Estimated by a model fitted to DFT

ML-r2SCAN predicts that S migration by the interstitial mechanism in Y3Al5O12 (Ia-3d) (garnet, charge +2) has a migration barrier of 0.94 eV.
surrogate HSE06 predicts that N on O's site next to Zr on Ga's site in InGaZnO4 (P2/m) (an ordered alloy) has an E_bind (> 0 is attractive) for (N_O-Zr_Ga) (q = +1) from N_O (q = 0) + Zr_Ga (q = +1) of -0.22 eV.
ML-predicted HSE06 gives a molybdenum-on-silicon substitution next to a beryllium-on-silicon substitution in HfSiO4 (I4_1/amd, no. 141) an E_bind (> 0 is attractive) for (Be_Si-Mo_Si) (q = +2) from Be_Si (q = 0) + Mo_Si (q = +2) of 0.35 eV.
ML-estimated HSE06 gives a molybdenum vacancy next to an indium-on-molybdenum substitution in molybdenite (MoS2) (P6_3/mmc, no. 194) an E_bind (> 0 is attractive) for (In_Mo-V_Mo) (q = -2) from In_Mo (q = -1) + V_Mo (q = -1) of 0.71 eV.
estimated r2SCAN predicts that N migration by the vacancy mechanism in Si (Fd-3m) (diamond-cubic, on Si's site, paired with a vacancy of Si, charge +2) has a migration barrier of 2.89 eV.
ML-HSE06 predicts that a nitrogen divacancy in GaN has an E_bind (> 0 is attractive) for (V_N-V_N) (q = 0) from V_N (q = 0) + V_N (q = 0) of 1.07 eV.
estimated HSE06 gives an arsenic-on-gallium substitution next to an aluminum-on-gallium substitution in GaSb an E_bind (> 0 is attractive) for neutral defects of 0.1 eV.
surrogate r2SCAN gives chromium diffusing interstitially in InP (q=+2) a migration barrier of 1.01 eV.
estimated HSE06 predicts that a potassium-on-boron substitution next to an aluminum-on-boron substitution in h-BN has an E_bind (> 0 is attractive) for (Al_B-K_B) (q = +2) from Al_B (q = 0) + K_B (q = +2) of 1.14 eV.
ML-predicted r2SCAN gives diffusion of silicon-site indium via silicon vacancies in 3C-SiC (F-43m, no. 216) (q=0) a migration barrier of 5.9 eV.
estimated HSE06 gives Bi on Ge's site next to Te on Ge's site in diamond-cubic Ge (Fd-3m) (remark: shallow levels aren't counted) a transition level (+3/+1) above Ev of 0.24 eV.
ML-r2SCAN gives titanium diffusing interstitially in AlN (q=+3) a migration barrier of 2.17 eV.
estimated HSE06 gives interstitial beryllium next to a zirconium vacancy in HfZrO4 (Pc, no. 7) (an ordered alloy) (remark: shallow levels aren't counted) a transition level (0/-2) above Ev of 1.48 eV.
ML-predicted HSE06 predicts that interstitial lithium next to a nickel-on-strontium substitution in antiferrodistortive SrTiO3 (remark: shallow levels aren't counted) has a double donor level (+2/+1) below Ec of 2.96 eV.
ML-predicted HSE06 gives B on Sn's site next to Mg on Sn's site in rutile SnO2 (P42/mnm) (remark: shallow levels aren't counted) a triple acceptor level (-2/-3) above Ev of 2.11 eV.
ML-predicted HSE06 gives a selenium-on-oxygen substitution next to a scandium-on-hafnium substitution in monoclinic HfO2 (P2_1/c, no. 14) an E_bind (> 0 is attractive) for (Sc_Hf-Se_O) (q = -1) from Sc_Hf (q = -1) + Se_O (q = 0) of 0.31 eV.
surrogate HSE06 gives a titanium vacancy next to a phosphorus-on-oxygen substitution in rutile TiO2 (P4_2/mnm, no. 136) (remark: shallow levels aren't counted) a transition level (+3/+1) above Ev of 1.65 eV.
ML-predicted r2SCAN predicts that Cl migration by the vacancy mechanism in ZrSiO4 (I41/amd) (zircon-type, on O's site, paired with a vacancy of O, charge +3) has a migration barrier of 2.69 eV.
estimated r2SCAN predicts that diffusion of yttrium-site niobium via yttrium vacancies in rhombohedral YOF (R-3m, no. 166) (q=-2) has a migration barrier of 3.26 eV.
estimated HSE06 gives the tellurium self-interstitial next to a molybdenum-on-cadmium substitution in CdTe an E_bind (> 0 is attractive) for (Mo_Cd-Te_i) (q = +1) from Mo_Cd (q = +1) + Te_i (q = 0) of 0.53 eV.
ML-HSE06 predicts that interstitial potassium next to a gallium-on-lanthanum substitution in hexagonal La2O3 has an E_bind (> 0 is attractive) for EF at the CBM of 0.52 eV.
estimated HSE06 predicts that Ag on In's site next to a vacancy of In in bixbyite In2O3 (Ia-3) has an E_bind (> 0 is attractive) for (Ag_In-V_In) (q = -1) from Ag_In (q = -1) + V_In (q = 0) of 1.21 eV.
ML-r2SCAN predicts that vanadium migration by the interstitial mechanism in BeO (P63mc) (wurtzite, charge +2) has a migration barrier of 2.05 eV.
ML-HSE06 predicts that palladium diffusing interstitially in rhombohedral LiTaO3 (R3c, no. 161) (q=+2) has a migration barrier of 1.78 eV.